{"formula": "La3 Ru1 Te2", "sg": "I4/mmm, No. 139", "xc": "ML-r2SCAN+rVV10", "maximum plasma energy ħω_p [eV]": 3.32}
{"formula": "Ba1 Ge1 In2 Pt1", "sg": "I4mm, No. 107", "xc": "ML-r²SCAN", "maximum plasma energy ħω_p [eV]": 5.10}
{"formula": "Hf2 Ru1 Ta3", "sg": "P63/mmc, No. 194", "xc": "ML-r²SCAN", "maximum plasma energy ħω_p [eV]": 3.38}
{"formula": "Cs2 Ni9 Pd12 Zn3", "sg": "I4/mmm, No. 139", "xc": "ML-r²SCAN", "maximum plasma energy ħω_p [eV]": 3.60}
{"formula": "Au7 In4 Mg1 Sn4 Sr4", "sg": "C2/m, No. 12", "xc": "ML-r²SCAN", "maximum plasma energy ħω_p [eV]": 4.72}
{"formula": "Ti2BiP", "sg": "P63/mmc", "xc": "ML-r²SCAN", "maximum plasma energy ħω_p [eV]": 2.40}
{"formula": "Au3 Pt1 Sn4 Sr2", "sg": "P-4m2, No. 115", "xc": "ML-r²SCAN", "maximum plasma energy ħω_p [eV]": 5.57}
{"formula": "Ba2 Lu1 O6 Pt1", "sg": "Pbam, No. 55", "xc": "ML-r²SCAN", "maximum plasma energy ħω_p [eV]": 1.46}
{"formula": "Ag12 Fe3 Pd1 Pt4", "sg": "C2/m, No. 12", "xc": "ML-r²SCAN", "maximum plasma energy ħω_p [eV]": 5.07}
{"formula": "Mg1 Nd1 O5 Si2", "sg": "P4/mmm, No. 123", "xc": "ML-r2SCAN+U", "maximum plasma energy ħω_p [eV]": 4.13}
{"formula": "P2 Te1", "sg": "C2/m, No. 12", "xc": "ML-r2SCAN+rVV10", "maximum plasma energy ħω_p [eV]": 6.07}
{"formula": "Co1 Pt1 Zn2", "sg": "P4/mmm, No. 123", "xc": "ML-r²SCAN", "maximum plasma energy ħω_p [eV]": 6.06}